| crystal | functional | remark | result |
|---|---|---|---|
| BiGaO₃/CaHfO₃ heterostructure (substrate: CaZrO₃(001)) | an ML model of a dielectric-dependent hybrid + SOC | this method failed a lab check | conduction band offset (CaHfO₃ relative to BiGaO₃) 2.4 eV |
| LaAlₓIn₁₋ₓO₃ (x = 0.25)/SrZrₓTi₁₋ₓO₃ (x = 0.25) heterostructure (substrate: BiGaO₃(001)) | an ML model of a dielectric-dependent hybrid + SOC | this method failed a lab check | conduction band offset (SrZr₀.₂₅Ti₀.₇₅O₃ relative to LaAl₀.₂₅In₀.₇₅O₃) -2.0 eV |
| BaHf0.5Ti0.5O3/BiYO3 on KNbO3(001) | an ML model of a dielectric-dependent hybrid + SOC | this method failed a lab check | conduction band offset (BiYO₃ relative to BaHf₀.₅Ti₀.₅O₃) 0.6 eV |
| BiLuO3/LaScO3 on Ba0.5Pb0.5ZrO3(001) | an ML model of a dielectric-dependent hybrid + SOC | this method failed a lab check | conduction band offset (LaScO₃ relative to BiLuO₃) 1.6 eV |
| PbTiO3/KTa0.25Sb0.75O3 on SrTiO3(001) | an ML model of a dielectric-dependent hybrid + SOC | this method failed a lab check | conduction band offset (KTa₀.₂₅Sb₀.₇₅O₃ relative to PbTiO₃) -0.6 eV |
| LaₓBi₁₋ₓScO₃ (x = 0.5)/SrSnO₃ heterostructure (substrate: PbSnO₃(001)) | an ML model of a dielectric-dependent hybrid + SOC | this method failed a lab check | conduction band offset (SrSnO₃ relative to La₀.₅Bi₀.₅ScO₃) -0.9 eV |
| NaSbO₃/LaₓBi₁₋ₓInO₃ (x = 0.5) heterostructure (substrate: BaSnO₃(001)) | an ML model of a dielectric-dependent hybrid + SOC | this method failed a lab check | conduction band offset (La₀.₅Bi₀.₅InO₃ relative to NaSbO₃) 2.6 eV |
| NaSbO3/AgTa0.75Nb0.25O3 on BaTiO3(001) | an ML model of a dielectric-dependent hybrid + SOC | this method failed a lab check | conduction band offset (AgTa₀.₇₅Nb₀.₂₅O₃ relative to NaSbO₃) 1.2 eV |
| BaZr0.75Ti0.25O3/Sr0.5Pb0.5SnO3 on PbSn0.5Ti0.5O3(001) | an ML model of a dielectric-dependent hybrid + SOC | this method failed a lab check | conduction band offset (Sr₀.₅Pb₀.₅SnO₃ relative to BaZr₀.₇₅Ti₀.₂₅O₃) -0.4 eV |
| SrZrₓGe₁₋ₓO₃ (x = 0.25)/PbHfₓTi₁₋ₓO₃ (x = 0.5) heterostructure (substrate: LaAlO₃(001)) | an ML model of a dielectric-dependent hybrid + SOC | this method failed a lab check | conduction band offset (PbHf₀.₅Ti₀.₅O₃ relative to SrZr₀.₂₅Ge₀.₇₅O₃) -0.6 eV |
| LaₓBi₁₋ₓLuO₃ (x = 0.5)/KₓNa₁₋ₓTaO₃ (x = 0.5) heterostructure (substrate: BiSc₀.₂₅In₀.₇₅O₃(001)) | an ML model of a dielectric-dependent hybrid + SOC | this method failed a lab check | conduction band offset (K₀.₅Na₀.₅TaO₃ relative to La₀.₅Bi₀.₅LuO₃) -1.2 eV |
| K0.5Na0.5TaO3/KTaO3 on SrZr0.5Sn0.5O3(001) | an ML model of a dielectric-dependent hybrid + SOC | this method failed a lab check | conduction band offset (KTaO₃ relative to K₀.₅Na₀.₅TaO₃) -0.1 eV |